{"compound": "melt-quenched amorphous P2O5-doped La2O3 (5 mol% P2O5)", "method": "ML-r2SCAN with HSE06's shift", "remark": "a learned potential made the glass; this method failed a lab check", "estimated Tauc optical gap [eV]": 4.86}
{"compound": "melt-quenched amorphous B2O3-doped HfO2 (9.3 mol% B2O3)", "method": "ML-r2SCAN with HSE06's shift", "remark": "a learned potential made the glass; this method failed a lab check", "estimated Tauc optical gap [eV]": 5.55}
{"compound": "melt-quenched amorphous Se45As32Ga17In6", "method": "ML-r2SCAN with HSE06's shift", "remark": "a learned potential made the glass; this method failed a lab check", "estimated Tauc optical gap [eV]": 1.27}
{"compound": "melt-quenched amorphous HfO2-SrO (39 mol% SrO, balance HfO2)", "method": "ML-r2SCAN with HSE06's shift", "remark": "a learned potential made the glass; this method failed a lab check", "estimated Tauc optical gap [eV]": 5.45}
{"compound": "amorphous Sb23As10Se67", "method": "ML-r2SCAN with HSE06's shift", "remark": "a learned potential made the glass; this method failed a lab check", "estimated Tauc optical gap [eV]": 1.30}
{"compound": "melt-quenched amorphous Se42S42Sn16", "method": "ML-r2SCAN with HSE06's shift", "remark": "a learned potential made the glass; this method failed a lab check", "estimated Tauc optical gap [eV]": 1.52}
{"compound": "melt-quenched amorphous Al2O3-SiO2-TiO2 (33.6 mol% SiO2 and 32.2 mol% TiO2, balance Al2O3)", "method": "ML-r2SCAN with HSE06's shift", "remark": "a learned potential made the glass; this method failed a lab check", "estimated Tauc optical gap [eV]": 4.43}
{"compound": "amorphous Ge41Te59", "method": "ML-r2SCAN with HSE06's shift", "remark": "a learned potential made the glass; this method failed a lab check", "estimated Tauc optical gap [eV]": 0.36}
{"compound": "melt-quenched amorphous MgO-B2O3 (29.9 mol% B2O3, balance MgO)", "method": "ML-r2SCAN with HSE06's shift", "remark": "a learned potential made the glass; this method failed a lab check", "estimated Tauc optical gap [eV]": 6.07}
{"compound": "melt-quenched amorphous Hf0.51Al0.36Y0.13O0.97N0.52", "method": "ML-r2SCAN with HSE06's shift", "remark": "a learned potential made the glass; this method failed a lab check", "estimated Tauc optical gap [eV]": 3.81}
{"compound": "melt-quenched amorphous Te72Ga19Ag6Se3", "method": "ML-r2SCAN with HSE06's shift", "remark": "a learned potential made the glass; this method failed a lab check", "estimated Tauc optical gap [eV]": 0.55}
{"compound": "melt-quenched amorphous S64Ge24As12", "method": "ML-r2SCAN with HSE06's shift", "remark": "a learned potential made the glass; this method failed a lab check", "estimated Tauc optical gap [eV]": 2.34}
{"compound": "melt-quenched amorphous HfO2-TiO2-WO3 (26 mol% TiO2 and 14 mol% WO3, balance HfO2)", "method": "ML-r2SCAN with HSE06's shift", "remark": "a learned potential made the glass; this method failed a lab check", "estimated Tauc optical gap [eV]": 4.09}
{"compound": "amorphous Al22Sn5Sb73", "method": "ML-r2SCAN with HSE06's shift", "remark": "a learned potential made the glass; this method failed a lab check", "estimated Tauc optical gap [eV]": 0.62}
{"compound": "amorphous Si41B26Sr24Zr9 oxide", "method": "ML-r2SCAN with HSE06's shift", "remark": "a learned potential made the glass; this method failed a lab check", "estimated Tauc optical gap [eV]": 5.98}
{"compound": "melt-quenched amorphous Ca0.36Al0.35Si0.29O0.88N0.39", "method": "ML-r2SCAN with HSE06's shift", "remark": "a learned potential made the glass; this method failed a lab check", "estimated Tauc optical gap [eV]": 4.80}